* Ti5Al5Ni3Ir2Rh5 in P4mm: ML-DFT-r2SCAN Debye temperature 423 K